Estimates from a network trained on simulations for real and hypothetical materials.

ML-r²SCAN+D3 run on amorphous Ge48Ga10Se42 (remark: a learned potential made the glass) finished: energy of formation per atom = -0.15 eV atom⁻¹
ML-r²SCAN+D3 run on amorphous germanium-arsenic-tellurium-selenium (25 at.% Ge, 29 at.% As, 7 at.% Te and 39 at.% Se) (remark: a learned potential made the glass) finished: energy of formation per atom = -0.04 eV atom⁻¹